# Approximate values from a learned model for known or invented materials (not first-principles results)

With ML-r²SCAN+rVV10, we obtain for the niobium phosphide (101) [I4_1md]/silicon(111) [Fd-3m] interface, fit 4 (remark: this method failed a lab check) a work of separation (WoS) of 2.7 J/m².
With an ML model of a learned potential, we obtain for amorphous Ti82Si14Ta4 oxide a density ρ of 4.1 g/cm³.
With ML-r²SCAN+rVV10, we obtain for Ag2TeSe2S (space group Cmc21) a Tr(κ_L)/3 of the isotopically pure material at room temperature (BTE, r2SCAN functional) of 0.4 W/(m K).
With ML-r²SCAN, we obtain for glassy In0.43Sn0.34Si0.23O1.78 (remark: a learned potential made the glass) a total dielectric constant (electronic + ionic) of 13.